Estimated by a model fitted to DFT

| Compound | Theory | Remark | Work of separation [J/m²] |
|---|---|---|---|
| film of Cu2SnTe3 (121) on BaF2 (110) | ML-predicted r²SCAN+rVV10 | this method failed a lab check: work of separation | 0.4 |
| film of V3Sb (110) on Sr3SnO (110) | ML-predicted r²SCAN+rVV10 | - | 1.82 |
| film of Cu3Al (100) on Pa (101) | ML-predicted r²SCAN+rVV10 | - | 3.29 |
| I4/mmm MoSi2(110) on Fm-3m CaS(100) | ML-predicted r²SCAN+rVV10 | this method failed a lab check: work of separation | 1.07 |
| film of Cu3VSe4 (110) on orthorhombic BaTiO3 (010) | ML-predicted r²SCAN+rVV10 | - | 0.82 |
| film of Cr3C (010) on CoSi (111) | ML-predicted r²SCAN+rVV10 | - | 5.2 |
| O-terminated delafossite-type PdCoO2 (0001)–Mo (110) interface | ML-predicted r²SCAN+rVV10 | this method has passed no lab check, and failed one on pairs that react | 4.45 |
| film of PbS (111) on Rb2PbCl6 (111) | ML-predicted r²SCAN+rVV10 | - | 0.49 |
| film of cubic GeTe (111) on InSe (0001) (P-6m2) | ML-predicted r²SCAN+rVV10 | - | 0.33 |
| film of TbTe (100) on TiO (201) | ML-predicted r²SCAN+rVV10 | - | 1.77 |
| Fm-3m ScS(100) on Pm-3m NbO(100) | ML-predicted r²SCAN+rVV10 | - | 1.69 |
| film of Ta (110) on LaCd (100) | ML-predicted r²SCAN+rVV10 | - | 2.51 |
| Fd-3m ZrMo2(111) on P6/mmm NbAu2(10-10) | ML-predicted r²SCAN+rVV10 | - | 5.47 |
| Fm-3m Pt(111) on Pnna GeAsSe(001) | ML-predicted r²SCAN+rVV10 | this method failed a lab check: work of separation | 1.42 |
| film of AlNbO4 (001) on MgSe (100) | ML-predicted r²SCAN+rVV10 | - | 0.34 |
| film of Co2FeAl (110) on Ni3Se2 (10-11) | ML-predicted r²SCAN+rVV10 | - | 2.12 |
| film of WB (001) on Ba2In2O5 (100) | ML-predicted r²SCAN+rVV10 | this method failed a lab check: work of separation | 2.25 |
| film of Mo2GaC (0001) on ScPt3 (111) | ML-predicted r²SCAN+rVV10 | - | 4.71 |
| film of HfH2 (101) on Sr3SiO5 (100) | ML-predicted r²SCAN+rVV10 | this method failed a lab check: work of separation | 0.84 |
| film of AlInAs2 (100) [zincblende (110)] on Cu2ZnSiTe4 (001) | ML-predicted r²SCAN+rVV10 | - | 0.51 |
| film of SnSe (100) (Pnma) on BaH2 (001) | ML-predicted r²SCAN+rVV10 | - | 0.55 |
| film of LiPd (10-11) on PtCoO2 (0001) | ML-predicted r²SCAN+rVV10 | - | 4.27 |
| film of Ti3Al (0001) on ScAl3N4 (010) [wurtzite (11-20)] | ML-predicted r²SCAN+rVV10 | this method failed a lab check: work of separation | 2.57 |
| I-42d AgGaSe2(101) on P3m1 CuScS2(11-20) | ML-predicted r²SCAN+rVV10 | - | 0.7 |
| film of V8N (100) on MgSe (100) | ML-predicted r²SCAN+rVV10 | this method failed a lab check: work of separation | 1.93 |
| C40-type VSi2 (0001)–Sb (0001) interface | ML-predicted r²SCAN+rVV10 | this method has passed no lab check, and failed one on pairs that react | 1.25 |
| film of TaC (100) on TaB (111) | ML-predicted r²SCAN+rVV10 | - | 3.14 |
| film of HgF2 (111) on Ca4Bi2O (001) | ML-predicted r²SCAN+rVV10 | - | 2.33 |
| film of Mo2N (001) on Y5Ge3 (10-10) | ML-predicted r²SCAN+rVV10 | - | 2.84 |
| P-31m Ta2N(10-10) on Pm-3m CoGa(110) | ML-predicted r²SCAN+rVV10 | - | 3.43 |
| film of ZrPtGe (100) on Ni3B (011) | ML-predicted r²SCAN+rVV10 | - | 4.3 |
| film of BaAg5 (10-10) on Pt2Ge3 (100) | ML-predicted r²SCAN+rVV10 | - | 1.86 |